Learned estimates of DFT results for possibly hypothetical materials (not calculations)

compound  theory  n-type Schottky barrier height [eV]
Mg(0001)–Si2N2O(010) interface  ML-r2SCAN+rVV10 with HSE06 band edges  3.53
CuAu(101)–Na2O(110) interface  ML-r2SCAN+rVV10 with HSE06 band edges  1.22
Ti(0001) on AlF3(11−20) (rhombohedral trifluoride structure)  ML-r2SCAN+rVV10 with HSE06 band edges  3.15
Pd(111)–ThO2(111) interface  ML-r2SCAN+rVV10 with HSE06 band edges  3.15
CuPd(110)–CaWO4(001) interface  ML-r2SCAN+rVV10 with HSE06 band edges  1.49
Pt(001)–BaO(001) interface  ML-r2SCAN+rVV10 with HSE06 band edges  1.65
Pd(001)–LaOCl(001) interface  ML-r2SCAN+rVV10 with HSE06 band edges  2.13
Zn(0001)–Sr-ended SrHfO3(010) interface  ML-r2SCAN+rVV10 with HSE06 band edges  2.36
Cu(001) on BaO-ended BaSnO3(001) (cubic perovskite structure)  ML-r2SCAN+rVV10 with HSE06 band edges  -0.26
Pd(111)–LaInO3(100) interface  ML-r2SCAN+rVV10 with HSE06 band edges  2.06
Bi(0001) on SrO(001) (rock salt structure)  ML-r2SCAN+rVV10 with HSE06 band edges  3.16
Cu(001)–MgO(001) interface  ML-r2SCAN+rVV10 with HSE06 band edges  3.48
RuAl(110) on LiCl(110) (rock salt structure)  ML-r2SCAN+rVV10 with HSE06 band edges  3.60
Cu(111)–Sr-ended SrZrO3(010) interface  ML-r2SCAN+rVV10 with HSE06 band edges  2.11
Rh(001)–PbF2(111) interface  ML-r2SCAN+rVV10 with HSE06 band edges  2.75
Cu(111) on LaInO3(100) (orthorhombic perovskite structure)  ML-r2SCAN+rVV10 with HSE06 band edges  1.58
Pt3Sn(111)–SnO2-ended BaSnO3(001) interface  ML-r2SCAN+rVV10 with HSE06 band edges  0.58
Ru(0001)–brookite-structured TiO2(110) interface  ML-r2SCAN+rVV10 with HSE06 band edges  0.54
Nb(110)–Ca-ended CaZrO3(010) interface  ML-r2SCAN+rVV10 with HSE06 band edges  1.01
Au(001)–LiF(001) interface  ML-r2SCAN+rVV10 with HSE06 band edges  6.55
Al3Sc(111)–Sc2O3(110) interface  ML-r2SCAN+rVV10 with HSE06 band edges  1.62
In(101)–HfGeO4(112) interface  ML-r2SCAN+rVV10 with HSE06 band edges  2.71
Re(0001) on HfO2(101) (tetragonal zirconia structure)  ML-r2SCAN+rVV10 with HSE06 band edges  2.38
W(110)–TeO2(101) interface  ML-r2SCAN+rVV10 with HSE06 band edges  1.86
Ga(010) on YF3(001) (β-YF3 structure)  ML-r2SCAN+rVV10 with HSE06 band edges  4.17
Al3Sc(111)–Sr-ended SrZrO3(101) interface  ML-r2SCAN+rVV10 with HSE06 band edges  1.03
Sb(0001)–LiTaO3(10−10) interface  ML-r2SCAN+rVV10 with HSE06 band edges  1.78
Cu(111) on LaScO3(100) (orthorhombic perovskite structure)  ML-r2SCAN+rVV10 with HSE06 band edges  2.44
TiN(001)–AlPO4(10−12) interface  ML-r2SCAN+rVV10 with HSE06 band edges  1.58
NiAl(110)–YAlO3(001) interface  ML-r2SCAN+rVV10 with HSE06 band edges  3.33
Pb(111)–BaF2(111) interface  ML-r2SCAN+rVV10 with HSE06 band edges  3.37
Pd(001)–corundum-structured Al2O3(01−12) interface  ML-r2SCAN+rVV10 with HSE06 band edges  4.65